formula  symmetry  case  theory  remark  result
Ho2MoB2O9  C2/m  -  ML-HSE06  4f levels left out  predicted band gap 4.27 eV
YAuGeTe3  Cmcm  -  ML-r2SCAN+rVV10  -  bulk modulus 42.9 GPa
CsKAs2P  Fdd2  -  ML-r2SCAN+rVV10  -  mean lattice thermal conductivity with one isotope of each element at 300 K by the Boltzmann equation in r2SCAN 0.43 W/(m K)
LaSr2NbN4  Pmn21  Sr-on-La antisite (SrLa)  ML-r2SCAN with HSE06 band edges  further charges may be stable  transition level above valence band (0/-1) 0.47 eV
Ni2PtO4  Cmmm  native Pt interstitial (Pt_i)  ML-DD-RSH-CAM  further charges may be stable  transition level above valence band (+1/0) 2.95 eV
CaZrGe2O7  C2  Ge monovacancy (VGe)  ML-r2SCAN with HSE06 band edges  further charges may be stable  transition level above valence band (0/-1) 2.69 eV
amorphous Al45Te45Se10  -  -  ML-r2SCAN+rVV10  a learned potential made the glass  Young's modulus 34.9 GPa
hexagonal TaB2(10-12)/cubic Mg2Sn(111)  -  -  ML-r2SCAN+rVV10 with HSE06 band edges  this method failed a lab check  electron barrier -0.03 eV
AgRhGeS4  Imma  -  ML-r2SCAN  without LO-TO splitting  highest zone-center phonon frequency 395 cm-1
MnBi2Te4 homobilayer  -  -  ML-r2SCAN+rVV10  this method failed a lab check  work of separation 0.301 J/m²
Ga0.0625Al0.9375P/In0.1875Al0.3125Ga0.5P heterojunction, strained to GaAs (001)  -  -  ML-HSE06 + spin-orbit coupling  this method failed a lab check  hole barrier from the first layer into the second -0.31 eV
BaLa4Cu5O12  P4/m  La and O on each other's sites, charge: 0  ML-r2SCAN+U  -  energy to exchange two nearby atoms 8.11 eV